Estimates, from a fitted model

For each compound: ML-estimated formation enthalpy per atom [eV/atom]; ML-estimated volume per atom [Å³/atom]; ML-estimated bulk modulus [GPa]; ML-estimated shear modulus μ [GPa]; ML-estimated thermal conductivity k [W/(m K)]
Zr$_{3}$S | -0.99, 19.81, 120, 52, 4.54
Na$_{3}$AlN$_{2}$ | -0.61, 13.73, 65, 36.5, 4.16
Li$_{3}$MoN$_{3}$ | -0.70, 11.55, 59, 39.4, 5.4
Au2Sb | -0.02, 20.0, 110, 24.2, 25.5
BaRh | -0.25, 29.7, 43, 14.4, 9.1
CaCeO$_{3}$ | -3.56, 14.64, 120, 60, 4.51
K$_{2}$SiCl$_{2}$O$_{8}$ | -1.12, 15.00, 29, 15.6, 1.53
Si2TeAg18Se12 | -0.22, 22.3, 48, 12.1, 0.206
La$_{2}$Te$_{4}$S$_{11}$ [#15] | -0.71, 25.8, 28, 15.4, 0.98
GdSb$_{2}$ | -0.86, 27.4, 59, 30.5, 8.0
V$_{2}$RhC [#194] | -0.51, 11.49, 240, 113, 25.4
Hf$_{5}$S$_{3}$ | -1.30, 18.73, 140, 75, 16.3
Cd$_{5}$Pd$_{2}$ | -0.32, 19.23, 80, 29.8, 58
CsH$_{3}$F$_{4}$ | -2.04, 14.86, 11, 5.4, 1.15
V2AlN | -0.83, 11.56, 180, 119, 27.9
Tm$_{2}$Co$_{2}$Sn | -0.47, 19.39, 100, 43.5, 5.9
NaCaN [#62] | -0.54, 16.86, 64, 36.2, 4.26
Zn2SiH2S5 | -0.76, 18.95, 39, 19.0, 2.17
PbH6TeO7 [Pbca] | -1.07, 10.49, 37, 17.5, 1.06
PdClBr | -0.54, 25.5, 17, 7.6, 2.82
Rb$_{3}$Nb$_{5}$O$_{14}$ | -2.78, 15.31, 90, 49.0, 1.62
barium orthogermanate (Ba$_{2}$GeO$_{4}$) | -2.83, 17.03, 74, 34.3, 2.17
NaCo2O2 | -1.28, 11.58, 80, 38.5, 7.6
Fe(BrO3)3 | -0.25, 14.77, 33, 17.7, 2.47
TlHF$_{2}$ | -1.70, 15.92, 20, 6.8, 0.74
TaGe$_{6}$ | -0.09, 17.95, 110, 74, 16.6
Sn0.1991Ba0.7965Te | -1.61, 40.0, 32, 18.2, 0.84
Pd3Sr [Pm-3m] | -0.47, 18.24, 110, 39.8, 48.4
Co2WN4 | -0.07, 11.24, 180, 71, 10.9
Zn$_{3}$N | 0.02, 13.75, 90, 44.6, 19.2
Sn$_{15}$Pb$_{4}$ [#220] | -0.03, 28.6, 47, 15.5, 19.4
Tb$_{2}$Sn$_{2}$S$_{7}$ [#227] | -1.37, 21.8, 76, 36.5, 1.00